Estimated by a model fitted to DFT

compound & space group & case & theory & binding energy (La$_\text{Al}$ (q = 0) + Nb$_\text{Al}$ (q = +1) -> (La$_\text{Al}$–Nb$_\text{Al}$) (q = +1), positive means attraction) [eV] \\
\hline
α-Al$_{2}$O$_{3}$ & No. 167 & La substituting for Al paired with Nb substituting for Al & ML-estimated HSE06 & 0.31 \\